Estimates, from a fitted model

Columns: ML-estimated volume per atom [Å³]; ML-estimated bulk modulus B [GPa]; ML-estimated total thermal conductivity [W/(m K)]
lutetium oxide fluoride: 12.65 147 5.7
La4Si6Sn5: 23.7 68 20.5
Mg2Ta2O6F [Fd-3m]: 11.29 175 2.43
GaZnCCl4O [P-1]: 24.7 12.9 1.20
Ba2CdLa2O6 [C2/m]: 17.59 93 1.34
ZrSiRh: 15.86 181 12.0
TmKSO5: 14.05 58 1.69
O11PSc2Sr2V3: 11.95 132 2.68